Machine-learning estimates, not calculations

diamond-cubic C, diffusion of C-site Sr via C vacancies, q = 0 by ML-predicted DFT-r2SCAN → migration barrier 8.03 eV
SiGe (F-43m), Ru migration by the interstitial mechanism, ordered zinc-blende, charge +2 by ML-predicted DFT-r2SCAN → migration barrier 1.17 eV
4H-SiC, interstitial Hf diffusion, q = +1 by ML-estimated DFT-r2SCAN → migration barrier 2.16 eV
orthorhombic YF3, diffusion of F-site Br via F vacancies, q = -1 by ML-DFT-HSE06 → migration barrier 2.43 eV
zircon-type HfSiO4, interstitial Co diffusion, q = +2 by ML-DFT-r2SCAN → migration barrier 0.58 eV
ZnTe (F-43m), Ge migration by the vacancy mechanism, zinc-blende, on Zn's site, paired with a vacancy of Zn, charge -2 by ML-DFT-r2SCAN → migration barrier 1.57 eV
Al2O3 (R-3c), W migration by the vacancy mechanism, corundum, on Al's site, paired with a vacancy of Al, charge 0 by estimated DFT-r2SCAN → migration barrier 3.01 eV
monoclinic HfO2, interstitial Ru diffusion, q = 0 by ML-DFT-r2SCAN → migration barrier 2.64 eV